A fitted model's guesses for real and hypothetical materials (not simulated directly).

When ScYP (space group #139) is calculated with ML-r²SCAN, the colour CIELAB (L*) is 65.3. When RuLa2Sr (space group #164) is calculated with ML-r²SCAN, the colour CIELAB (L*) is 76.7. We ran ML-r²SCAN on Ir2Ag6CrMn4Hf3 (space group #1) and found that its colour CIELAB (L*) is 77.5. When Sn2CuPdBa (space group #1) is calculated with ML-r²SCAN, the colour CIELAB (L*) is 76.2. When TiRh2Zn3 (space group #65) is calculated with ML-r²SCAN, the colour CIELAB (L*) is 78.4. When PtNi4ZnAl4Ho4 (space group #71) is calculated with ML-r²SCAN, the colour CIELAB (L*) is 78.8. When Zn2Rh2Mg (space group #127) is calculated with ML-r²SCAN, the colour CIELAB (L*) is 78.2. When Ir5La2P2 (space group #123) is calculated with ML-r²SCAN, the colour CIELAB (L*) is 79.2.